Machine-learning estimates for materials that may not exist.

Ho(10-10)/RuP₂(101) Schottky contact
functional: ML-r²SCAN+rVV10 with HSE06 band edges
remark: this method failed a lab check; 4f levels left out
Schottky barrier Φn: 0.47 eV

TaSi₂(10-10)/KHoTe₂(10-14) (R-3m) Schottky contact
functional: ML-r²SCAN+rVV10 with HSE06 band edges
remark: this method failed a lab check; 4f levels left out
Schottky barrier Φn: 0.66 eV

P6/mmm NbB2(10-11) on Pbcn AlTaO4(010)
functional: ML-r²SCAN+rVV10 with HSE06 band edges
remark: this method failed a lab check
Schottky barrier Φn: 0.96 eV

LaMg₃(111)/CaO(100) Schottky contact
functional: ML-r²SCAN+rVV10 with HSE06 band edges
remark: this method failed a lab check
Schottky barrier Φn: 0.98 eV

Pb(100)/MoO₃(100) Schottky contact
functional: ML-r²SCAN+rVV10 with HSE06 band edges
remark: this method failed a lab check
Schottky barrier Φn: 0.31 eV

Ir(100)/As₂SO₆(001) Schottky contact
functional: ML-r²SCAN+rVV10 with HSE06 band edges
remark: this method failed a lab check
Schottky barrier Φn: 2.95 eV

MoSi₂(101)/SrAu₂O₄(100) Schottky contact
functional: ML-r²SCAN+rVV10 with HSE06 band edges
remark: this method failed a lab check
Schottky barrier Φn: 1.11 eV

Ag(100)/CaO₂(001) Schottky contact
functional: ML-r²SCAN+rVV10 with HSE06 band edges
remark: this method failed a lab check
Schottky barrier Φn: 3.14 eV